compound	theory	result
junction between In0.3125Ga0.6875Sb and In0.5Al0.5As0.75Sb0.25 grown on In0.375Al0.625As(001)	ML-HSE06 + spin-orbit coupling	estimated Eg(In0.5Al0.5As0.75Sb0.25) 1.13 eV
junction between In0.375Ga0.625N and Al0.4375Ga0.5625N grown on AlN(0001)	ML-HSE06 + spin-orbit coupling	estimated Eg(Al0.4375Ga0.5625N) 4.12 eV
In0.8125Ga0.1875As/In0.25Ga0.75As0.25Sb0.75 on GaSb(001)	ML-HSE06 + spin-orbit coupling	estimated Eg(In0.25Ga0.75As0.25Sb0.75) 0.301 eV
junction between AlAs0.1875Sb0.8125 and In0.3125Al0.1875Ga0.5As0.75Sb0.25 grown on GaAs0.6875Sb0.3125(001)	ML-HSE06 + spin-orbit coupling	estimated Eg(In0.3125Al0.1875Ga0.5As0.75Sb0.25) 0.86 eV